| Formula | Space group | Theory | Remark | Result |
|---|---|---|---|---|
| C8H10WN4O6 | P21/c | ML-r²SCAN+rVV10 | - | estimated VBM–CBM gap 3.0 eV |
| K2NaZn13BiS16 | No. 12 | ML-HSE06 | - | electronic dielectric constant 5.2 |
| LiBaLuS3 | C2/m | ML-HSE06 | - | electronic dielectric constant 5.0 |
| Os(0001)/Sc-terminated aluminium diboride-structured ScB2(11−21) | - | ML-r²SCAN+rVV10 | this method failed a lab check | ideal work of separation 3.2 J/m2 |